These calculated values have been blurred a little, so none is exact

monoclinic Ga$_2$O$_3$, chlorine–nitrogen complex ($\mathrm{Cl_{O}}$–$\mathrm{N_{O}}$) / approximate HSE06 (remark: Cl_O–N_O(+4) may not be converged) / transition level ε(4+/2+) measured from the VBM 0.52 eV
GaN, aluminum–arsenic complex ($\mathrm{Al_{Ga}}$–$\mathrm{As_{N}}$) / approximate HSE06 / transition level ε(+/0) measured from the VBM 0.54 eV
zinc-blende ZnS (F$\bar{4}$3m), silver–sodium complex ($\mathrm{Ag_{Zn}}$–$\mathrm{Na_{Zn}}$) / approximate HSE06 / transition level ε(-/2-) measured from the VBM 1.35 eV
MgO, titanium–vacancy complex ($\mathrm{Ti_{Mg}}$–$\mathrm{v_{O}}$) / approximate HSE06 / transition level ε(2+/+) measured from the VBM 3.18 eV
β-Si$_3$N$_4$, boron–magnesium complex ($\mathrm{B_{Si}}$–$\mathrm{Mg_{Si}}$) / approximate HSE06 / transition level ε(2-/3-) measured from the VBM 2.86 eV
Si, arsenic–fluorine complex ($\mathrm{As_{Si}}$–$\mathrm{F_{i}}$) / approximate HSE06 / transition level ε(2+/0) measured from the VBM 0.75 eV
α-Al2O3 (R-3c), C on Al's site next to Mg on Al's site / approximate HSE06 / transition level ε(+/0) measured from the VBM 0.55 eV
ZnGaInO$_4$ (P2/m), tungsten–vacancy complex ($\mathrm{W_{In}}$–$\mathrm{v_{In}}$), chemically ordered alloy / approximate HSE06 / transition level ε(+/0) measured from the VBM 0.74 eV